Surrogate-model predictions for possibly hypothetical materials

Zr2Si in I4/mmm by ML-DFT-PBEsol -> shear modulus of elasticity 56 GPa
Ti3NbC3N in P6/mmm by ML-DFT-r2SCAN -> shear modulus of elasticity 210 GPa